Values estimated by a neural network for known or invented materials:

When a MgCdO2(10-14) slab in R-3m is calculated with ML-r2SCAN+U, the ionization potential is 5.2 eV.